Compound  Space group  Case  Method  Remark  Result
Cu₃Au(111) deposited on KBr(110)  -  -  ML-r2SCAN+rVV10 with HSE06 band edges  -  electron barrier 2.47 eV
Ta₂Pd₃Te₅ bilayer  -  -  ML-r2SCAN+rVV10  this method failed a lab check  work of separation 0.355 J/m²
Mg₃PrH₉  #8  -  ML-r2SCAN  4f levels left out  predicted band gap 2.76 eV
bcc Cr(100)/tetragonal CuInS₂(103) junction  -  -  ML-r2SCAN+rVV10  this method failed a lab check  work of separation 2.29 J/m²
face-centered cubic Ru  -  isolated Si solute atom  ML-r2SCAN  -  heat of solution from its element -0.69 eV
Y3Nb3Al4N2  Pmma  -  ML-r2SCAN  -  predicted band gap 0.00 eV
TiFeCo₇Ir₉  #156  -  ML-r2SCAN  -  plasma frequency 3.78 eV
BaSc₂Al₃Ga₈  #191  -  ML-r2SCAN  -  energy of formation -0.35 eV/atom
Y₄Sc₈Fe₅CoRh₂  #166  (011̄5) facet  ML-r2SCAN  -  work function 3.11 eV
CaAgBiSe₃  #9  Br_Se defect  ML-HSE06  further charges may be stable  transition level above valence band (0/-1) 1.50 eV
Zr₈Mn₈Co₅Ru₅C₂₄  #156  -  ML-PBEsol  -  phonon-limited resistivity at 300 K 114 μΩ cm
Li₄Sb  #87  -  ML-r2SCAN  -  predicted band gap 0.00 eV
SiGe(110)/Fe₅Si₃ interface  -  -  ML-r2SCAN with HSE06 band edges  this method failed a lab check  electron barrier 0.63 eV
Li₁₄Mn₂O₉  #147  Oᵢ defect  ML-r2SCAN with HSE06 band edges  further charges may be stable  transition level above valence band (0/-1) 2.21 eV
In2FrAsN3H3  Cmc21  -  ML-HSEsol  -  static permittivity 9.2
La₃MgGa₄Co₃Re  #164  -  ML-r2SCAN  -  predicted band gap 0.00 eV